Predictions of a model fitted to DFT (not simulated directly)

Calculations on Mg2InGe (space group No. 11) with ML-r2SCAN meta-GGA yield a shear modulus of 22.4 GPa.
With ML-r2SCAN meta-GGA, we obtain for ordered Cs1.5Rb1.5V4H3 (space group No. 187) a shear modulus of 9.5 GPa.
Calculations on Mo4Ge3Si5 (space group P4/nmm) with ML-r2SCAN meta-GGA yield a shear modulus of 167 GPa.
With ML-r2SCAN meta-GGA, we obtain for VCO3 (space group No. 15) a shear modulus of 66 GPa.
With ML-r2SCAN meta-GGA, we obtain for Y3ScS2 (space group I4/mmm) a shear modulus of 44.9 GPa.
With ML-r2SCAN meta-GGA, we obtain for HeAs2O3 (space group Fd-3m) a shear modulus of 10.4 GPa.
With ML-r2SCAN+D4, we obtain for La4Np8Te9 (space group No. 220) a shear modulus of 31.3 GPa.
With ML-r2SCAN meta-GGA, we obtain for MgNiB (space group F-43m) a shear modulus of 56 GPa.
Calculations on Ra3Fe2O5Cl2 (space group No. 139) with ML-r2SCAN+U+rVV10 yield a shear modulus of 36.2 GPa.
With ML-r2SCAN meta-GGA, we obtain for YHf2WRe5 (space group No. 63) a shear modulus of 75 GPa.
With ML-r2SCAN+rVV10, we obtain for Sc2CuGa8 (space group No. 123) a shear modulus of 37.1 GPa.
With ML-r2SCAN+U+rVV10, we obtain for K2Fe2Ag3F11 (space group No. 198) a shear modulus of 15.6 GPa.